Output of a DFT surrogate for possibly hypothetical materials:

| compound | symmetry | theory | estimated onset above band gap [eV] |
|---|---|---|---|
| Cs$_{5}$NaO$_{3}$ | P2/m, #10 | ML-r2SCAN+rVV10 shifted to the HSE06 gap | 0.43 |
| H$_{10}$C$_{23}$ | P$\bar{4}$, #81 | ML-r2SCAN shifted to the HSE06 gap | 0.04 |
| KSr$_{4}$Al$_{2}$CuO$_{12}$ | P$\bar{1}$, #2 | ML-r2SCAN shifted to the HSE06 gap | 0.13 |
| Al$_{2}$ZnBiSbTe$_{3}$S$_{4}$ | P2, #3 | ML-r2SCAN shifted to the HSE06 gap | 0.36 |
| Sc$_{2}$GeSe$_{4}$ | C2/m, #12 | ML-r2SCAN+rVV10 shifted to the HSE06 gap | 0.62 |
| Tl2NaHgF6 | I4/mmm | ML-r2SCAN shifted to the HSE06 gap | 0.16 |
| RbScF4 | Cmcm | ML-r2SCAN shifted to the HSE06 gap | 0.23 |
| Ba$_{5}$Sc$_{3}$O$_{12}$F | P6$_{3}$, #173 | ML-r2SCAN+U shifted to the HSE06 gap | 0.23 |